Estimates, from a fitted model

Columns: ML-estimated highest Raman-active frequency [cm⁻¹]; ML-estimated heat of formation [eV atom⁻¹]; ML-estimated Debye temperature [K]; ML-estimated bulk modulus B [GPa]
LaMgGeH | 840 -0.70 367 58
PdRb$_2$Br$_4$ | 240 -1.4 131 12.1
KGe$_2$TeO$_6$ | 880 -1.7 333 48.9
HgNb$_3$Rb$_3$O$_{10}$ | 830 -2.5 313 78
MoCrEuO$_7$ | 1000 -2.4 301 60
RhSrNO | 770 -1.3 371 127
CeFeSb$_{12}$Ru$_3$ | 260 -0.32 279 96
SnHg2S4 | 360 -0.36 170 38.3
CsAsH$_6$ | 2100 -0.06 169 7.5
NiCu$_2$GeSe$_4$ | 270 -0.31 251 66
Zr$_{1.26}$Ti$_{0.74}$O$_4$ [Pbcn, no. 60] | 800 -3.6 577 156
Na$_2$SbF$_7$ | 660 -2.7 273 25.1
AgCa$_2$Ge$_3$ | 260 -0.52 301 59
Ti$_2$ScNdO$_7$ | 820 -3.6 562 175
Cd$_8$Ca$_3$Si$_6$ | 290 -0.21 296 59
CoN$_2$Sn$_2$ | 650 -0.04 349 100
BaB$_2$N | 1700 -0.9 374 72
BrCl | 410 -0.12 128 7.5
IrGeO | 580 -0.9 399 215
CdCl$_2$O$_6$ | 1100 -0.38 230 21.0
Sc$_2$LuClO$_4$ | 700 -3.7 418 112
DyY<sub>3</sub>Mn | 190 -0.05 222 50
GdEr3Cr4O12 | 720 -3.2 530 206
AgKBr$_2$ | 120 -1.3 155 22.8
FeTmS$_3$ | 370 -1.4 294 76
LuGa$_3$Si$_2$Bi$_4$O$_{16}$ | 990 -2.2 356 102
Li$_2$SeS$_3$ | 440 -0.76 300 28.6
TaLiH$_6$ | 2000 -0.11 374 39.1
NdBe$_3$N$_3$ | 1000 -1.3 704 152